# Predictions of a model fitted to DFT for materials that may not exist

B2H6C6NF2 (space group Pc) by ML-r2SCAN+rVV10 -> rigidity modulus 8.1 GPa
Zr₇FeC₆As₂ (space group Fm-3m) by ML-r2SCAN meta-GGA -> rigidity modulus 127 GPa
intermetallic La₃Rh₄Zn (space group I4/m) by ML-r2SCAN meta-GGA -> rigidity modulus 20.0 GPa
TmPd₃Si (thulium palladium silicide) (space group Pm-3m) by ML-r2SCAN meta-GGA -> rigidity modulus 39.9 GPa